{"formula": "Cd16Cr15TeO48", "sg": "P-1", "xc": "ML-r2SCAN+U", "energy of formation [eV per atom]": -1.77}
{"formula": "monoclinic OsMoN4H2", "sg": "Pm, no. 6", "xc": "ML-r2SCAN+rVV10", "energy of formation [eV per atom]": -0.25}
{"formula": "Ta2Ni3Ir2O12", "sg": "Pm", "xc": "ML-r2SCAN+U", "energy of formation [eV per atom]": -1.81}
{"formula": "hexagonal Ti-Cr-Ir compound TiCr2Ir3", "sg": "P6_3/mmc, no. 194", "xc": "ML-DFT-PBEsol", "energy of formation [eV per atom]": -0.39}
{"formula": "rhombohedral barium tin sulfide (Ba4SnS5)", "sg": "R-3m, no. 166", "xc": "ML-r2SCAN+rVV10", "energy of formation [eV per atom]": -2.03}
{"formula": "orthorhombic calcium zirconium silicide (Ca2ZrSi3)", "sg": "Imm2, no. 44", "xc": "ML-DFT-r2SCAN", "energy of formation [eV per atom]": -0.59}
{"formula": "Ca8Bi15TlS32", "sg": "R-3m", "xc": "ML-DFT-HSE06", "energy of formation [eV per atom]": -0.89}
{"formula": "triclinic La3Ce2Al2Ni6Rh9", "sg": "P1, no. 1", "xc": "ML-DFT-PBEsol", "energy of formation [eV per atom]": -0.58}